Estimates for ideal, clean interfaces

We ran ML-predicted r2SCAN+rVV10 on Pm-3m Pd<sub>3</sub>Sn(110) on top of Cmcm Fe<sub>3</sub>Al<sub>2</sub>Si<sub>4</sub>(021) and found that its work of separation is 3.74 J m-2.
When Fm-3m Ca(110) on P6/mmm ThNi2(10-10) is calculated with ML-predicted r2SCAN+rVV10, the work of separation is 2.89 J m-2.
When Fm-3m ScB<sub>12</sub>(100) on top of Pm-3m YZn(100) is calculated with ML-predicted r2SCAN+rVV10, the work of separation is 3.95 J m-2.
When I4/mcm Nb<sub>5</sub>Ge<sub>3</sub>(110) on top of Im-3m Nb(110) is calculated with ML-predicted r2SCAN+rVV10, the work of separation is 4.04 J m-2.
We ran ML-predicted r2SCAN+rVV10 on P6<sub>3</sub>/mmc PdTe(10-11) on top of P-3m1 CaMg<sub>2</sub>Bi<sub>2</sub>(0001) (remark: this method failed a lab check: work of separation) and found that its work of separation is 1.04 J m-2.
We ran ML-predicted r2SCAN+rVV10 on P-62m Pd<sub>2</sub>Si(11-21) on top of Fm-3m Co(110) and found that its work of separation is 3.62 J m-2.
We ran ML-predicted r2SCAN+rVV10 on Fm-3m Au(111) on top of P4/mmm FeNi(100) and found that its work of separation is 3.36 J m-2.
When P2/c ScTaO<sub>4</sub>(110) on top of Fd-3m Ca<sub>2</sub>Ta<sub>2</sub>O<sub>7</sub>(110) is calculated with ML-predicted r2SCAN+rVV10, the work of separation is 1.07 J m-2.
We ran ML-predicted r2SCAN+rVV10 on C2/m TaSb<sub>2</sub>(10-1) on top of Fd-3m ScNi<sub>2</sub>(110) and found that its work of separation is 2.44 J m-2.
We ran ML-predicted r2SCAN+rVV10 on P6<sub>3</sub>/mmc NiAs(10-11) on top of I-42d CuAlS<sub>2</sub>(101) (remark: this method failed a lab check: work of separation) and found that its work of separation is 1.22 J m-2.
When the Ta(110)/CdF<sub>2</sub>(110) (fluorite structure) interface is calculated with ML-predicted r2SCAN+rVV10 (remark: this method failed a lab check: a work of adhesion's change between two substrates), the work of separation is 2.68 J m-2.
We ran ML-predicted r2SCAN+rVV10 on Pm-3m ScPt(110) on top of I-42d MgGeAs<sub>2</sub>(001) (remark: this method failed a lab check: work of separation) and found that its work of separation is 1.87 J m-2.
When I-42m Ag<sub>2</sub>ZnSnS<sub>4</sub>(001) on top of Cmc2<sub>1</sub> HfGeTe<sub>4</sub>(010) is calculated with ML-predicted r2SCAN+rVV10, the work of separation is 0.44 J m-2.
When Fm-3m BaO(100) on P212121 GeF2(100) is calculated with ML-predicted r2SCAN+rVV10, the work of separation is 0.94 J m-2.
We ran ML-predicted r2SCAN+rVV10 on Fm-3m Al(100) on top of Pm-3m KMgF<sub>3</sub>(100) (remark: this method failed a lab check: work of separation) and found that its work of separation is 0.35 J m-2.
We ran ML-predicted r2SCAN+rVV10 on F-43m GaSb(100) on I-42m Cu2ZnSiTe4(001) and found that its work of separation is 1.34 J m-2.
When P6<sub>3</sub>/m LaBr<sub>3</sub>(10-10) on top of Fm-3m Li<sub>2</sub>S(111) is calculated with ML-predicted r2SCAN+rVV10, the work of separation is 0.22 J m-2.
We ran ML-predicted r2SCAN+rVV10 on P-3m1 Ni2In3(10-10) on P63/mmc LiNbO2(0001) (remark: this method failed a lab check: work of separation) and found that its work of separation is 1.15 J m-2.
We ran ML-predicted r2SCAN+rVV10 on the TiAl(101)/LiGaO<sub>2</sub>(100) (β-NaFeO2 structure) interface (remark: this method failed a lab check: a work of adhesion's change between two substrates) and found that its work of separation is 2.45 J m-2.
When Pmmn CuTe(001) on P6/mmm ZrB2(0001) is calculated with ML-predicted r2SCAN+rVV10, the work of separation is 2.21 J m-2.
We ran ML-predicted r2SCAN+rVV10 on P213 CoSi(100) on P42/mnm MnO2(100) (remark: this method failed a lab check: work of separation) and found that its work of separation is 2.03 J m-2.
When P4/mbm Hf<sub>3</sub>Si<sub>2</sub>(100) on top of Pnnm CuSe<sub>2</sub>(010) is calculated with ML-predicted r2SCAN+rVV10, the work of separation is 3.68 J m-2.
When P6<sub>3</sub>/mmc Hf(0001) on top of Fddd TiGe<sub>2</sub>(010) is calculated with ML-predicted r2SCAN+rVV10, the work of separation is 3.43 J m-2.
We ran ML-predicted r2SCAN+rVV10 on I4/mmm Bi<sub>2</sub>O<sub>2</sub>Se(101) on top of P3m1 CuScS<sub>2</sub>(11-20) and found that its work of separation is 0.92 J m-2.